Estimated by a model fitted to DFT

We ran ML-r2SCAN+rVV10 on P-3m1 PdTe2(0001) on Pm-3m LaMg(110) and found that its separation work is 2.07 J/m^2.
We ran ML-r2SCAN+rVV10 on Ni3S2(01-12) grown on BaTe2(112) (remark: this method failed a lab check: work of separation) and found that its separation work is 1.41 J/m^2.
When TbHg(100) grown on BiOCl(001) is calculated with ML-r2SCAN+rVV10 (remark: this method failed a lab check: work of separation), the separation work is 1.94 J/m^2.
We ran ML-r2SCAN+rVV10 on ScNi2(111) grown on LaPd3(110) and found that its separation work is 3.72 J/m^2.
We ran ML-r2SCAN+rVV10 on NbTe4(111) grown on Na2Se(111) (remark: this method failed a lab check: work of separation) and found that its separation work is 0.28 J/m^2.
When hexagonal Si3N4(10-10) grown on Au2O3(110) is calculated with ML-r2SCAN+rVV10, the separation work is 2.83 J/m^2.
We ran ML-r2SCAN+rVV10 on Na(110) on YAlO3(100) (orthorhombic perovskite structure) (remark: this method failed a lab check: a work of adhesion's change between two substrates) and found that its ideal work of separation (W_sep) is 0.71 J/m^2.
We ran ML-r2SCAN+rVV10 on Au(100) grown on Sr3P4(110) (remark: this method failed a lab check: work of separation) and found that its separation work is 1.55 J/m^2.
We ran ML-r2SCAN+rVV10 on Ni2Si(101) grown on Pd(100) and found that its separation work is 4.17 J/m^2.
We ran ML-r2SCAN+rVV10 on Ni2In3(10-10) grown on AcOCl(001) (remark: this method failed a lab check: work of separation) and found that its separation work is 0.36 J/m^2.
When HgCdO2(100) grown on Li2Te(110) is calculated with ML-r2SCAN+rVV10, the separation work is 0.9 J/m^2.
We ran ML-r2SCAN+rVV10 on Re(0001) on top of Ti-terminated Ti3SiC2(0001) (remark: this method has passed no lab check, and failed one on pairs that react) and found that its ideal work of separation (W_sep) is 5.22 J/m^2.
When BaO(100) grown on DyCl3(001) is calculated with ML-r2SCAN+rVV10, the separation work is 0.35 J/m^2.
We ran ML-r2SCAN+rVV10 on NdGa2(0001) grown on Sn2S3(101) (remark: this method failed a lab check: work of separation) and found that its separation work is 2.11 J/m^2.
When P4/mbm V3B2(201) on P-4m2 AlGaAs2(100) [zincblende (110)] is calculated with ML-r2SCAN+rVV10 (remark: this method failed a lab check: work of separation), the separation work is 2.5 J/m^2.
When Ni(111) grown on Ba2ZnN2(001) is calculated with ML-r2SCAN+rVV10 (remark: this method failed a lab check: work of separation), the separation work is 1.07 J/m^2.
When NiAl(110) on top of LiNbO3(11−20) is calculated with ML-r2SCAN+rVV10 (remark: this method failed a lab check: a work of adhesion's change between two substrates), the ideal work of separation (W_sep) is 0.89 J/m^2.
We ran ML-r2SCAN+rVV10 on CuMnAs(001) grown on Cu3Al(021) and found that its separation work is 3.12 J/m^2.
When Zr2Ni(110) grown on PdCu3(100) is calculated with ML-r2SCAN+rVV10, the separation work is 3.87 J/m^2.
We ran ML-r2SCAN+rVV10 on RuSi(100) grown on Na2O(111) and found that its separation work is 0.93 J/m^2.
We ran ML-r2SCAN+rVV10 on Co2FeAl(100) grown on Hf3Te2(001) and found that its separation work is 1.31 J/m^2.
We ran ML-r2SCAN+rVV10 on AlB2-type YSi2(10-11) grown on RuAl(100) and found that its separation work is 5.49 J/m^2.
We ran ML-r2SCAN+rVV10 on HfTe2(0001) grown on Ru(10-10) and found that its separation work is 1.55 J/m^2.
We ran ML-r2SCAN+rVV10 on Mo5Si3(100) grown on AgTaF6(001) (remark: this method failed a lab check: work of separation) and found that its separation work is 1.63 J/m^2.
We ran ML-r2SCAN+rVV10 on Pt2Si3(0001) grown on Sr2PdO3(001) (remark: this method failed a lab check: work of separation) and found that its separation work is 1.65 J/m^2.
We ran ML-r2SCAN+rVV10 on Ga(010) on top of C49-type TiSi2(001) (remark: this method has passed no lab check, and failed one on pairs that react) and found that its ideal work of separation (W_sep) is 1.93 J/m^2.
When Hf2Ge(101) grown on Sm2O2Te(103) is calculated with ML-r2SCAN+rVV10 (remark: this method failed a lab check: work of separation), the separation work is 1.57 J/m^2.
When I41/amd Mo2N(001) on Fm-3m NaH(100) is calculated with ML-r2SCAN+rVV10 (remark: this method failed a lab check: work of separation), the separation work is 1.24 J/m^2.
We ran ML-r2SCAN+rVV10 on CoF2(100) grown on BP(100) and found that its separation work is 1.85 J/m^2.
We ran ML-r2SCAN+rVV10 on R-3m RbDyS2(10-11) on Fm-3m KF(100) and found that its separation work is 0.27 J/m^2.
When TbHg(100) grown on CaAg(111) is calculated with ML-r2SCAN+rVV10, the separation work is 1.73 J/m^2.
We ran ML-r2SCAN+rVV10 on GaSb(110) grown on LaOBr(001) and found that its separation work is 0.21 J/m^2.